Approximate values: calculated results with some random noise added.

Checked the approximate DFT (r2SCAN) segregation energy at the deepest site for Pd in Mo at 900 K and got about -1.42 eV.
Note on a defect pair of gallium substituting for aluminum and the nitrogen self-interstitial in wurtzite aluminum nitride (P6_3mc): transition level above valence band (0/-1) with approximate DFT (r2SCAN) is 1.8 eV.
With exchange and correlation described by approximate HSE06 with spin–orbit coupling, the shift of the electron barrier for C substituting for Ge in plane 2 (site 3, 1 Ge and 3 Si neighbors) at the a-Ti0.33(Si,Ge)0.67/Si0.5Ge0.5 interface, sample 1 is about 0.02 eV.
For vacancy-assisted diffusion of substitutional gold on titanium sites in hcp titanium, the upper bound on the migration barrier (in all three dimensions) at the approximate DFT (r2SCAN) level of theory is 0.59 eV.
